Estimates, from a fitted model

# ML-estimated elastic modulus E [GPa]; ML-estimated bulk modulus [GPa]
Ho3In4 | 82 66
GeMo | 271 197
W2CuEuO8 | 113 116
S(OH)Br·4H2O | 23.5 20.6
CaBaGe [Pnma] | 45.0 32.3
Ti3Si0.7Ge0.3C2 | 325 176
AgPrGe [Pna21] | 115 82
Cu2TeS3 | 58 51
Li0.08Ni0.808Mg0.202O2 | 132 108
Cr3Nb2O14 | 57 31.8
Fe9Au2B6 | 249 212
K0.568Na0.142CoO2 | 69 62
Sr3NiC3Ta3 | 122 101
Er6Y5S | 67 48.5
CsGeBi3O7 | 67 51
ditungsten nitride | 385 382
V2YbH4NO7 | 83 61
NiNbSb | 157 142